Estimated by a model fitted to DFT

## Ru (P63/mmc), I migration by the vacancy mechanism, hcp, on Ru's site, paired with a vacancy of Ru
ML-predicted DFT (r2SCAN) results
migration barrier: 2.24 eV

## rhombohedral perovskite lanthanum aluminium oxide, Mn–Na complex (Mn_i–Na_Al)
ML-predicted hybrid DFT (HSE06) results
remark: shallow levels aren't counted
(2+/+) level relative to the valence band maximum: 1.57 eV

## argutite (germanium(IV) oxide), Zr–As complex (Zr_Ge–As_Ge)
surrogate hybrid DFT (HSE06) results
pair binding energy for Fermi level at the conduction band minimum (isolated defects minus complex): 0.39 eV

## HfZrO4 (Pc), N on O's site next to a vacancy of Hf, an ordered alloy
ML-predicted hybrid DFT (HSE06) results
remark: shallow levels aren't counted
(2-/3-) level relative to the valence band maximum: 2.91 eV

## HfSiO4 (hafnium(IV) silicate) (#141), Be–Lu complex (Be_i–Lu_Hf)
surrogate hybrid DFT (HSE06) results
remark: shallow levels aren't counted
(-/3-) level relative to the valence band maximum: 7.13 eV

## hexagonal lanthanum sesquioxide, Te–Mo complex (Te_O–Mo_La)
surrogate hybrid DFT (HSE06) results
pair binding energy for Fermi level at the conduction band minimum (isolated defects minus complex): 1.36 eV

## hexagonal gallium mononitride, N–Be complex (N_i–Be_i)
ML-hybrid DFT (HSE06) results
pair binding energy for neutral defects (isolated defects minus complex): 3.25 eV

## ZB gallium monoarsenide, Hf–B complex (Hf_Ga–B_Ga)
estimated hybrid DFT (HSE06) results
pair binding energy for neutral defects (isolated defects minus complex): 0.03 eV

## C-type yttrium sesquioxide, vacancy–In complex (V_O–In_Y)
ML-estimated hybrid DFT (HSE06) results
remark: shallow levels aren't counted
(2-/3-) level relative to the valence band maximum: 5.64 eV

## bixbyite diindium trioxide (#206), P hopping between interstitial positions, q=+3
estimated hybrid DFT (HSE06) results
migration barrier: 1.67 eV

## m-hafnium(IV) oxide, Cu–F complex (Cu_i–F_O)
ML-predicted hybrid DFT (HSE06) results
pair binding energy for F_O′ + Cu_i′ ⇌ (F_O–Cu_i)′′ (isolated defects minus complex): 1.06 eV

## C (carbon) (#227), O–Ag complex (O_i–Ag_C)
surrogate hybrid DFT (HSE06) results
remark: shallow levels aren't counted
(+/0) level relative to the valence band maximum: 1.05 eV